1. amorphous Si42P37Co21 oxide: ML-r2SCAN (remark: a learned potential made the glass) static relative permittivity 5.35
2. ThCr2Si2-type Ir2Si2Y(312) surface: ML-r2SCAN electron work function 4.05 eV
3. F8Pd3 (space group P2_1/c): ML-r²SCAN+rVV10 (remark: without LO-TO splitting) highest optical phonon frequency at Γ 573 cm^-1
4. CdBr2 (cadmium dibromide) (space group R-3m), (11-23) facet: ML-r²SCAN+D4 specific surface energy 0.19 J m-2
5. Sc7TaN8 (space group Fm-3m), Ta and Sc on each other's sites, charge: 0: ML-r2SCAN swap energy ΔE_swap for two nearby atoms -0.02 eV
6. cubic ZrO2 (111)/cubic BaSe (100) heterostructure: ML-r²SCAN+rVV10 with HSE06 band edges hole barrier from ZrO2 into BaSe -2.27 eV
7. BrFHg2 (space group Pc): ML-HSE06 predicted bandgap energy 2.68 eV
8. Na2O4Os(01-2) surface (space group P1), from the bulk band edges: ML-HSE06 valence band maximum below the vacuum level 5.66 eV
9. F-43m BAs(110) on F-43m TiCrSn(110): ML-r²SCAN+rVV10 (remark: this method failed a lab check) work of separation 2.57 J m-2
10. MgSn2O5 (space group Cmcm): ML-r2SCAN electronic dielectric constant 3.51
11. EuNaO8S2 (space group Pmn2_1): ML-r2SCAN electronic dielectric constant 3.13
12. BCs2N2O4Y3 (space group P2_1): ML-r²SCAN+U formation energy per atom -2.55 eV per atom
13. AsHgNa (space group Fddd): ML-r²SCAN+rVV10 conduction-band effective mass 0.232 m0
14. hexagonal Pd2Si (0001) contact on monoclinic ZnV2O6 (10-1): ML-r²SCAN+rVV10 with HSE06 band edges (remark: this method failed a lab check) n-type Schottky barrier 0.54 eV
15. Ag2Ga2STe3 (space group C2), N atom occupying a S lattice site: ML-r²SCAN+rVV10 with HSE06 band edges (remark: further charges may be stable) (0/-1) charge transition level above the VBM 0.03 eV
16. Al2Ga5Mg5(001) surface (space group C2/m): ML-RPBE E_ads(O) from RPBE -1.03 eV
17. TiSi2/Ga2AsP (001) Schottky contact: ML-r2SCAN interface energy per unit area 0.95 J m-2
18. Ag8AuCa3(0001) surface (space group R3m): ML-r2SCAN specific surface energy 0.83 J m-2
19. cubic Cu (100) contact on cubic Li2O (111), lattice match 2: ML-r²SCAN+rVV10 with HSE06 band edges (remark: this method failed a lab check) n-type Schottky barrier 4.38 eV
20. amorphous Te47As32Se21: ML-r²SCAN+rVV10 (remark: a learned potential made the glass) E_form 0.08 eV per atom
21. Cd3InMgNaO6(001) surface (space group C2): ML-r2SCAN r²SCAN ΔE_ads(H) -0.40 eV
22. ILaO2Sr (space group P2_1/m): ML-HSE06 predicted bandgap energy 4.74 eV
23. Al3N5ZnZr (space group R3m): ML-r2SCAN static k value 16.2
24. monoclinic Cu2SiSe3 (010)/trigonal SnS2 (0001) junction: ML-r²SCAN+rVV10 (remark: this method failed a lab check) work of separation 0.21 J m-2
25. Co2NSb(011) surface (space group Pmn2_1): ML-r2SCAN r²SCAN ΔE_ads(O) 0.68 eV
26. C14H6N2O4 (space group P-1): ML-r²SCAN0 (remark: without LO-TO splitting) highest optical phonon frequency at Γ 3253 cm^-1
27. C4H8MoNO3S2 (space group P2_1), C vacancy migration, ion charge: 2, path: the easiest: ML-HSE06 on a learned potential's paths activation energy for migration 1.03 eV
28. In0.5Al0.0625Ga0.4375As/In0.8125Ga0.1875As0.8125P0.1875 heterostructure on a (110) Hg0.3125Mg0.6875S substrate: ML-HSE06+SOC (remark: this method failed a lab check) electron barrier from In0.5Al0.0625Ga0.4375As into In0.8125Ga0.1875As0.8125P0.1875 -0.14 eV
29. MgNi3P4Rh3 (space group P-6m2): ML-r2SCAN bulk modulus K 198 GPa
30. amorphous Se37P33Te30: ML-r²SCAN+rVV10 (remark: a learned potential made the glass) E_form 0.08 eV per atom
31. amorphous B0.37C0.15N0.22H0.26 (1.856 g/cm3): ML-r²SCAN+rVV10 (remark: a learned potential made the glass) Young's modulus of elasticity 133 GPa
32. amorphous Ge10Si21As8S51Se10: an ML model of a learned potential density 2.36 g/cm^3